PdBi2 contact on β-Ga2O3(-201) by ML-r2SCAN => interfacial energy 1.13 J m-2
Mg2La contact on CdS(10-10) by ML-r2SCAN => interfacial energy -2.50 J m-2
InBi contact on SiGe(100) by ML-r2SCAN => interfacial energy 0.58 J m-2
α-FeSi2 on Ge(001) by ML-r2SCAN => interfacial energy 1.68 J m-2
TiCu2Al contact on ZnO(10-10) by ML-r2SCAN => interfacial energy -0.83 J m-2
Nb on β-Ga2O3(001) by ML-r2SCAN => interfacial energy -1.23 J m-2
SrVO3 contact on ZnO(000-1) by ML-r2SCAN => interfacial energy 0.34 J m-2
ZrNi3 contact on BeTe(110) by ML-r2SCAN => interfacial energy 0.89 J m-2